Fd-3m Ge (111) on Fd-3m MgAl₂O₄ (110) by ML-r2SCAN+rVV10 (remark: this method failed a lab check) → interfacial work of separation 1.11 J m-2
R-3m PtCoO₂ (0001) on P4mm PbTiO₃ (100) by ML-r2SCAN+rVV10 (remark: this method failed a lab check) → interfacial work of separation 3.10 J m-2
I4/mcm SrS2(001) on P-1 In4Sn3O12(01-1) by ML-r2SCAN+rVV10 (remark: this method failed a lab check) → interfacial work of separation 1.24 J m-2
Fm-3m AgCl (100) on Immm Rb₂PtS₂ (011) by ML-r2SCAN+rVV10 (remark: this method failed a lab check) → interfacial work of separation 0.62 J m-2